Machine-learning estimates, not calculations

{"formula": "film of InGaN2 (110) (Pmc2_1) [wurtzite (10-10)] on Li2O (111) (Fm-3m)", "xc": "ML-predicted r2SCAN+rVV10", "W_sep [J/m2]": 1.5}
{"formula": "Cmcm CaTi2O4(010) on C2/m As2Te3(100)", "xc": "ML-predicted r2SCAN+rVV10", "remark": "this method failed a lab check: work of separation", "W_sep [J/m2]": 1.2}
{"formula": "Fm-3m VH2(111) on Pnma TiB(101)", "xc": "ML-predicted r2SCAN+rVV10", "W_sep [J/m2]": 3.5}
{"formula": "Pbcn Mo2C(010) on P-62m TaN(10-10)", "xc": "ML-predicted r2SCAN+rVV10", "W_sep [J/m2]": 5.1}